Approximate values: calculated results with some random noise added.

The approximate HSE06 value of the migration energy for two-dimensional diffusion in the (0 0 1) plane for Ta interstitial migration in rutile SnO₂ (P4₂/mnm, No. 136, charge state +3) (remark: At the lowest form or the saddle a carrier is only weakly bound, and spreads over much of the supercell) is about 2.2 eV.
In approximate r2SCAN, the segregation energy from bulk Si associated with Te_Ge or Te_Si at the Si₀.₇₅Ge₀.₂₅/Si(110) interface (1.19×10¹⁴/cm²) (remark: the alloy is an ordered stand-in) is about -0.1 eV.
Approximate r2SCAN complex binding energy (Si_Hf²⁻ + V_O⁰ -> (Si_Hf-V_O)²⁻, energy released on pairing) for the Si-vacancy pair (Si_Hf–V_O) in orthorhombic HfO₂ (Pca2₁, No. 29): about 0.9 eV.
The table lists the approximate HSE06 complex binding energy (neutral defects, energy released on pairing) for the Cl-Ga pair (Cl_O–Ga_Zr) in monoclinic ZrO₂ (P2₁/c, No. 14) as about 5.65 eV.
Modelling Sb in place of N at the interface of In0.25Ga0.75N on GaN(0001) (2.85×10¹⁴ per cm²) with approximate HSE06, one finds that the E_seg (relative to bulk In₀.₂₅Ga₀.₇₅N) is -0.13 eV.
Here the charge-state transition level (-/2-) referenced to the VBM for the Y-vacancy pair (Y_Hf–V_O) in monoclinic HfO₂ (P2₁/c, No. 14) is given by approximate HSE06 as about 5.50 eV.
